Machine-learning estimates, not calculations

Q: What does ML-estimated hybrid DFT (HSE06) give for Cr_i migration in monoclinic hafnium oxide (charge state +2)?
A: The migration barrier is 2.83 eV.

Q: What does estimated DFT (r2SCAN) give for Cr_i migration in rock-salt magnesium oxide (charge state +2)?
A: The migration barrier is 0.65 eV.

Task: estimate the ML-estimated hybrid DFT (HSE06) result for Co_i migration in anatase titanium dioxide (charge state +2).
Answer: migration barrier 0.82 eV

Task: estimate the ML-DFT (r2SCAN) result for In_i migration in zinc-blende ZnTe (charge state +1).
Answer: migration barrier 1.06 eV

Q: What does estimated DFT (r2SCAN) give for diffusion of the Mo_Zn-V_Zn complex in wurtzite zinc oxide (charge state +2)?
A: The migration barrier is 1.88 eV.

Q: What does estimated hybrid DFT (HSE06) give for Ge migration by the vacancy mechanism in BAs (F-43m) (zinc-blende, on B's site, paired with a vacancy of B, charge +2)?
A: The migration barrier is 4.32 eV.

Q: What does estimated hybrid DFT (HSE06) give for diffusion of the Mg_Si-V_Si complex in 4H-silicon carbide (charge state -2)?
A: The migration barrier is 3.77 eV.

Q: What does ML-estimated DFT (r2SCAN) give for Si_i migration in zinc-blende gallium arsenide (charge state -2)?
A: The migration barrier is 0.95 eV.

Task: estimate the ML-estimated DFT (r2SCAN) result for Y migration by the vacancy mechanism in GaSb (F-43m) (zinc-blende, on Ga's site, paired with a vacancy of Ga, charge -1).
Answer: migration barrier 1.93 eV

Task: estimate the ML-estimated DFT (r2SCAN) result for diffusion of the I_Au-V_Au complex in fcc gold.
Answer: migration barrier 0.77 eV

Task: estimate the ML-predicted DFT (r2SCAN) result for Si_i migration in zinc-blende cadmium telluride (charge state 0).
Answer: migration barrier 0.52 eV

Q: What does ML-hybrid DFT (HSE06) give for I migration by the interstitial mechanism in SnO (P4/nmm) (tetragonal, charge -1)?
A: The migration barrier is 0.45 eV.